Output of a DFT surrogate for known or invented materials (not first-principles results).

ML-r2SCAN shifted to the HSE06 gap + SOC gives Sb3GaO6 (space group Cmc2_1, orthorhombic) a predicted absorption onset relative to the band gap of 0.119 eV. ML-r2SCAN shifted to the HSE06 gap predicts that KGaSn2O6 (space group C2/c) has a predicted absorption onset relative to the band gap of 0.228 eV. ML-r2SCAN shifted to the HSE06 gap gives Sr2PtO4 (space group Pbam, orthorhombic) a predicted absorption onset relative to the band gap of 0.507 eV. ML-r2SCAN shifted to the HSE06 gap predicts that K4RbNaGa2H12 (space group C2) has a predicted absorption onset relative to the band gap of 0.200 eV. ML-r2SCAN+rVV10 shifted to the HSE06 gap gives Sr3Be11Cd3Te16O (space group P1, triclinic) a predicted absorption onset relative to the band gap of 0.462 eV. ML-r2SCAN shifted to the HSE06 gap predicts that NaHgGeO3(OH) (space group P21) has a predicted absorption onset relative to the band gap of 0.639 eV. ML-r2SCAN+rVV10 shifted to the HSE06 gap gives Hf2H6KNO4S2 (space group P2_1/c, monoclinic) a predicted absorption onset relative to the band gap of 0.128 eV. ML-r2SCAN shifted to the HSE06 gap gives Cs2NaRh3F12 (space group R-3m) a predicted absorption onset relative to the band gap of 0.093 eV.